Estimates, from a fitted model

Columns: ML-estimated band gap [electronvolts]; ML-estimated volume modulus [gigapascals]; ML-estimated hardness [GPa]; ML-estimated elastic modulus [GPa]; ML-estimated T_m [kelvins]
Ag1.78Se0.95S0.05 = 0.45 61 0.38 34.8 1055
Al0.04Ga0.96As = 1.5 74 6.6 110 1403
Nd3Ge2S8Cl = 2.6 53 3.2 65 1383
TaS2F = 1.6 37 3.3 69 1248
Mg2CrSbO6 = 2.9 180 13 257 2133
Cs3Cr2Pb2I17 = 1.3 10 0.74 13.6 671
Zn0.75Mg2.25N2 (space group Ia-3) = 2.4 120 8 178 1708
Cs2SiBr6 = 3.7 11 0.80 13.6 751